Machine-learning estimates, not calculations

Q: What does surrogate r²SCAN give for Ta diffusing interstitially in tetragonal SnO (P4/nmm) (q=+5)?
A: The migration barrier is 1.4 eV.

Q: What does ML-predicted HSE06 give for Re on Al's site next to Se on As's site in zinc-blende AlAs (F-43m)?
A: The association energy for Re(Al) (q = -1) + Se(As) (q = +1) -> (Re(Al)–Se(As)) (q = 0) (positive = bound) is 0.79 eV.

Task: estimate the surrogate HSE06 result for a vacancy on the N sublattice adjacent to a K interstitial defect in h-BN (P63/mmc) (remark: shallow levels aren't counted).
Answer: charge-state transition level (2+/+) referenced to the VBM 1.61 eV

Task: estimate the ML-predicted HSE06 result for N on O's site next to a vacancy of O in monoclinic HfO2 (P21/c) (remark: shallow levels aren't counted).
Answer: charge-state transition level (-/2-) referenced to the VBM 5.57 eV

Task: estimate the estimated HSE06 result for a Na substitutional on Y adjacent to a vacancy on the O sublattice in bixbyite Y2O3.
Answer: association energy for Na(Y) (q = -1) + V(O) (q = +2) -> (Na(Y)–V(O)) (q = +1) (positive = bound) 1.31 eV

Task: estimate the ML-estimated HSE06 result for a W substitutional on Hf adjacent to a vacancy on the Hf sublattice in HfZrO4 (Pc) (ordered alloy phase).
Answer: association energy for neutral defects (positive = bound) 4.08 eV

Q: What does ML-HSE06 give for a C substitutional on Ga adjacent to a F interstitial defect in alpha-GaN (remark: shallow levels aren't counted)?
A: The charge-state transition level (+/0) referenced to the VBM is 0.93 eV.

Q: What does ML-estimated HSE06 give for a S substitutional on O adjacent to a Sc substitutional on Ga in β-Ga2O3 (C2/m)?
A: The association energy for Fermi energy at the conduction band edge (positive = bound) is -0.31 eV.

Q: What does surrogate HSE06 give for substitutional Ag adjacent to a vanadium interstitial defect in c-Si?
A: The association energy for Fermi energy at mid-gap (positive = bound) is 1.63 eV.

Task: estimate the ML-estimated HSE06 result for Be on C's site next to interstitial F in 4H-SiC (P63mc) (remark: shallow levels aren't counted).
Answer: charge-state transition level (+/0) referenced to the VBM 1.02 eV

Task: estimate the ML-estimated HSE06 result for an As substitutional on N adjacent to a Fe substitutional on Al in wurtzite AlN.
Answer: association energy for As(N) (q = 0) + Fe(Al) (q = 0) -> (As(N)–Fe(Al)) (q = 0) (positive = bound) 0.54 eV

Q: What does surrogate HSE06 give for a Si substitutional on Al adjacent to a Na interstitial defect in α-Al2O3 (remark: shallow levels aren't counted)?
A: The charge-state transition level (2+/0) referenced to the VBM is 6.19 eV.

Task: estimate the estimated HSE06 result for Zn on Ga's site next to interstitial Cl in zinc-blende GaAs (F-43m).
Answer: association energy for Zn(Ga) (q = -1) + Cl(i) (q = 0) -> (Zn(Ga)–Cl(i)) (q = -1) (positive = bound) 0.26 eV

Task: estimate the ML-predicted HSE06 result for a Li substitutional on Si adjacent to a Fe interstitial defect in beta-Si3N4.
Answer: association energy for Li(Si) (q = -3) + Fe(i) (q = +1) -> (Li(Si)–Fe(i)) (q = -2) (positive = bound) 3.05 eV

Task: estimate the ML-predicted HSE06 result for a Hf substitutional on La adjacent to a Li substitutional on La in hexagonal La2O3 (remark: shallow levels aren't counted).
Answer: charge-state transition level (+/-) under the CBM 4.04 eV

Task: estimate the ML-HSE06 result for As on In's site next to B on In's site in zinc-blende InP (F-43m).
Answer: association energy for As(In) (q = 0) + B(In) (q = 0) -> (As(In)–B(In)) (q = 0) (positive = bound) 0.13 eV